Values estimated by a neural network for known or invented materials.

ML-HSE06 hybrid DFT gives an In_Cd center in ordered Hg0.5Cd0.5Te (Pmn2_1) (remark: further charges may be stable) an E(+/0) - E_VBM of 0.7 eV.
ML-r2SCAN meta-GGA gives an In3La gate electrode on Al2O3 (remark: a learned potential made the glass; this method failed a lab check) a Φm,eff of 3.5 eV.
ML-r²SCAN+rVV10 with HSE06 band edges gives t-HfO2(001) covered by SrMoO4(001) a VBM of SrMoO4 relative to HfO2 of -0.4 eV.
ML-HSE06 hybrid DFT gives a Ca_Al center in aluminum(III) oxide (R-3c) (remark: further charges may be stable) an E(+/0) - E_VBM of 0.5 eV.
ML-r2SCAN meta-GGA predicts that a crystalline HfTaC2 gate electrode on ZrO2 (remark: a learned potential made the glass; this method failed a lab check) has a Φm,eff of 3.8 eV.
ML-HSE06 hybrid DFT gives CsUO2(SeO3)Cl (P21/c) a predicted VBM–CBM gap of 4.1 eV.
ML-HSE06 hybrid DFT gives HgBe3In2As2S4 (Pm) a predicted VBM–CBM gap of 1.7 eV.
ML-r2SCAN meta-GGA gives Y6Mg23Au (Fm-3m) an enthalpy of formation of -0.1 eV per atom.